{"formula": "orthorhombic ScAlO3 (100)/cubic ZnS (110) junction", "xc": "ML-r2SCAN+rVV10 with HSE06 band edges", "conduction offset (film less substrate) [eV]": 1.1}
{"formula": "Cd2Cs3GeI9", "sg": "P-3m1, #164", "xc": "ML-r2SCAN + spin-orbit coupling", "conduction spin splitting [meV]": 0}
{"formula": "ScPtFe", "sg": "I4mm", "xc": "ML-DFT-r2SCAN", "interband ε2 (5 eV)": 10}
{"formula": "InZn2AsTe2", "sg": "P3m1, #156", "xc": "ML-r2SCAN + spin-orbit coupling", "conduction spin splitting coefficient α [eV Å]": 0.319}